Surrogate-model predictions

surrogate hybrid DFT (HSE06) run on baddeleyite-type hafnium oxide, copper interstitial paired with a rhenium substitutional on hafnium finished: E_bind (> 0 is attractive) for Re_Hf^0 + Cu_i^+ -> (Re_Hf–Cu_i)^+ = 0.54 eV
ML-predicted hybrid DFT (HSE06) run on 4H-SiC (P63mc), Sn on Si's site next to interstitial vanadium (V, which isn't a vacancy) finished: E_bind (> 0 is attractive) for Sn_Si^0 + vanadium_i^0 -> (Sn_Si–vanadium_i)^0 = 0.21 eV